- Zr2Ni5Al5 (space group C2/m): ML-r2SCAN ρλ figure of merit along the worst transport axis 25.7 ×10⁻¹⁶ Ω m²
- Sc5InAl6 (space group Immm): ML-r2SCAN ρλ figure of merit along the worst transport axis 27.4 ×10⁻¹⁶ Ω m²
- Lu3MnNi4B16 (space group I4/m): ML-r2SCAN ρλ figure of merit along the worst transport axis 37.4 ×10⁻¹⁶ Ω m²
- Cs4RhCa (space group P2/m): ML-r2SCAN+rVV10 ρλ figure of merit along the worst transport axis 66 ×10⁻¹⁶ Ω m²
- Ga5Zn5Mg2 (space group R-3m): ML-r2SCAN ρλ figure of merit along the worst transport axis 11.7 ×10⁻¹⁶ Ω m²
- BaAg3In (space group I4mm): ML-r2SCAN ρλ figure of merit along the worst transport axis 23.1 ×10⁻¹⁶ Ω m²
- Eu3BSe2 (space group Immm): ML-r2SCAN ρλ figure of merit along the worst transport axis 151 ×10⁻¹⁶ Ω m²
- Dy3Au3Ga8 (space group Immm): ML-r2SCAN ρλ figure of merit along the worst transport axis 43.1 ×10⁻¹⁶ Ω m²
- Ba3AuS (space group C2/m): ML-r2SCAN+rVV10 ρλ figure of merit along the worst transport axis 89 ×10⁻¹⁶ Ω m²
- Pt4Cu5Zn (space group P4/m): ML-r2SCAN ρλ figure of merit along the worst transport axis 12.7 ×10⁻¹⁶ Ω m²
- Hf4Zr8Sn9Ge3 (space group P4/mnc): ML-r2SCAN ρλ figure of merit along the worst transport axis 46.8 ×10⁻¹⁶ Ω m²
- LaMg2Ag2 (space group I4/mmm): ML-r2SCAN ρλ figure of merit along the worst transport axis 13.3 ×10⁻¹⁶ Ω m²